## Fe$_4$Zr$_3$Sb$_2$As$_2$ in I$\bar{4}$2m, tetragonal
ML-DFT-r2SCAN results
energy separation ΔE to the next valence band: 0.00 eV